Machine-learning estimates for materials that may not exist (not first-principles results):

Calculations on InAs0.75P0.25/In0.1875Ga0.8125As0.1875Sb0.8125 on InP(001) with ML-HSE06 with spin–orbit coupling (remark: this method failed a lab check) yield an electron barrier from the first layer into the second of 0.6 eV.

Calculations on MgSe0.6875S0.3125/Ga0.75Al0.25As on a (001) InP substrate with ML-HSE06 with spin–orbit coupling (remark: this method failed a lab check) yield an electron barrier from the first layer into the second of -0.5 eV.

With ML-HSE06 with spin–orbit coupling, we obtain for Ga0.9375In0.0625N/GaN on a (10−10) AlN substrate (remark: this method failed a lab check) an electron barrier from the first layer into the second of 0.2 eV.

With ML-HSE06 with spin–orbit coupling, we obtain for MgSe0.125Te0.875/Hg0.125Mg0.875Te on CdTe(110) (remark: this method failed a lab check) an electron barrier from the first layer into the second of -0.2 eV.

With ML-HSE06 with spin–orbit coupling, we obtain for Ge0.5625Si0.4375/Ge0.84375Si0.15625 on a (001) Ge substrate (remark: this method failed a lab check) an electron barrier from the first layer into the second of 0.3 eV.

Calculations on Ga0.125In0.875P/GaP0.125As0.875 on a (001) AlSb substrate with ML-HSE06 with spin–orbit coupling (remark: this method failed a lab check) yield an electron barrier from the first layer into the second of -0.2 eV.

Calculations on Al0.3125Ga0.6875P/In0.5Ga0.5P on GaAs(001) with ML-HSE06 with spin–orbit coupling (remark: this method failed a lab check) yield an electron barrier from the first layer into the second of 0.2 eV.

Calculations on Si0.875Ge0.03125Sn0.09375/GaAs0.6875P0.3125 on Si0.625Ge0.375(001) with ML-HSE06 with spin–orbit coupling (remark: this method failed a lab check) yield an electron barrier from the first layer into the second of 0.5 eV.